{"compound": "BeO", "space_group": "P63mc", "system": "N on O's site", "method": "ML-HSE06", "remark": "further charges may be stable", "transition level below conduction band (0/-1) [eV]": 6.66}
{"compound": "trihafnium tetranitride", "space_group": "I-43d", "system": "Nb atom occupying a Hf lattice site (Nb_{Hf})", "method": "ML-HSE06", "remark": "further charges may be stable", "transition level below conduction band (0/-1) [eV]": 0.05}
{"compound": "Cu2ZnSiSeS3", "space_group": "Cm", "system": "missing Se atom (v_{Se})", "method": "ML-HSE06", "remark": "further charges may be stable", "transition level below conduction band (0/-1) [eV]": 0.70}
{"compound": "baria", "space_group": "Fm-3m", "system": "K atom occupying a Ba lattice site (K_{Ba})", "method": "ML-r²SCAN with HSE06 band edges", "remark": "further charges may be stable", "transition level below conduction band (0/-1) [eV]": 3.01}
{"compound": "BiB2O4F", "space_group": "P32", "system": "C atom occupying an O lattice site (C_{O})", "method": "ML-DD-RSH-CAM", "remark": "further charges may be stable", "transition level below conduction band (0/-1) [eV]": 3.62}
{"compound": "CuPaS3", "space_group": "Cmcm", "system": "missing S atom (v_{S})", "method": "ML-r²SCAN+rVV10 with HSE06 band edges", "remark": "further charges may be stable", "transition level below conduction band (0/-1) [eV]": 0.14}
{"compound": "TiSnO4", "space_group": "I41md", "system": "C atom occupying an O lattice site (C_{O})", "method": "ML-HSE06", "remark": "further charges may be stable", "transition level below conduction band (0/-1) [eV]": 0.93}
{"compound": "Cs2PtSe2", "space_group": "Cmc21", "system": "Pt-on-Cs antisite (Pt_{Cs})", "method": "ML-HSE06", "remark": "further charges may be stable", "transition level below conduction band (0/-1) [eV]": 0.92}
{"compound": "Pb2P2Se6", "space_group": "R-3", "system": "Pb on P's site", "method": "ML-DD-RSH-CAM", "remark": "further charges may be stable", "transition level below conduction band (0/-1) [eV]": 1.60}
{"compound": "HgGeS3", "space_group": "Pnma", "system": "As atom occupying a S lattice site (As_{S})", "method": "ML-HSE06", "remark": "further charges may be stable", "transition level below conduction band (0/-1) [eV]": 1.11}
{"compound": "CdSnSbP", "space_group": "Cc", "system": "Li atom occupying a Cd lattice site (Li_{Cd})", "method": "ML-HSE06", "remark": "further charges may be stable", "transition level below conduction band (0/-1) [eV]": 0.57}
{"compound": "Ag2InGaTe4", "space_group": "I-4", "system": "Dy atom occupying a Ga lattice site (Dy_{Ga})", "method": "ML-DD-RSH-CAM", "remark": "further charges may be stable; 4f levels left out", "transition level below conduction band (0/-1) [eV]": 0.01}